Neural-network predictions for possibly hypothetical materials:

Crystal; Space group; Method; Mean linear thermal expansion at 300 K [ppm/K]
monoclinic C16H14CdN6; P2_1/c, No. 14; ML-r²SCAN; 19.8